Estimated by a model fitted to DFT

* Sc2O3, S_int with charge -2, bixbyite: ML-estimated r2SCAN long-range migration barrier 1.85 eV
* MgO (Fm-3m), interstitial Cl atom in charge state +3, rock-salt: estimated HSE06 migration energy 1.66 eV
* In2O3 (Ia-3), interstitial Ge atoms carrying total charge +4, bixbyite: surrogate r2SCAN diffusion barrier 1.55 eV
* GeO2 (P42/mnm), -5 state of substitutional Ga on the Ge sublattice diffusing with a Ge vacancy, rutile: estimated HSE06 rate-limiting migration barrier 2.52 eV